# ML estimates for materials that may not exist

formula  symmetry  method  remark  result
KTa2GeS2  #164  ML-r2SCAN meta-GGA  -  cohesive energy 5.35 eV/atom
MnCr2As4  #62  ML-r2SCAN meta-GGA  -  spin polarisation of current 65 %
La2Pt3ZnSb4  P-4m2  ML-r2SCAN meta-GGA  -  daylight through a 10 nm film 23.1 %
YCu4Ge12  #204  ML-r2SCAN meta-GGA  -  interband ε2 (3 eV) 18.8
Rb2LiScF6  #225  ML-HSE06 hybrid DFT  -  refractive index 1.469
Nb11Fe3Pd3  #99  ML-r2SCAN meta-GGA  -  reflectance (650 nm) 63.4 %
CaYAgS3  #11  ML-r²SCAN+rVV10  -  hole density of states mass 1.47 m_e
amorphous Ti30Ta27Si25N18 oxide  -  ML-r²SCAN+rVV10  a learned potential made the glass  mean bond length 1.822 Å
dimanganese phosphide  #129  ML-r2SCAN meta-GGA  -  largest spin moment within a sphere 3.44 μB
SiSF  #12  ML-r2SCAN meta-GGA  -  r2SCAN gap without the coupling 3.20 eV
NaAlSn2Sb4  #82  ML-r2SCAN meta-GGA  -  electron polaron mass 0.140 m_e
C28H34ZnN6O10  P-1  ML-r²SCAN+rVV10 shifted to the HSE06 gap  -  Abbe number 21.4
GaSi2Sb2PSe6  #2  ML-r²SCAN+rVV10  -  estimated gap slope with log volume 3.17 eV
ScMgRhZn  F-43m  ML-r2SCAN meta-GGA  -  mean interband ε2 from 800 to 2500 nm 28.2
Si0.375Ge0.625/GaAs0.875Sb0.125 on Si(001)  -  ML-HSE06+SOC  -  estimated first layer's gap 0.72 eV
Ba10Sb7Pt  #8  ML-r²SCAN+rVV10  -  Poisson ratio 0.284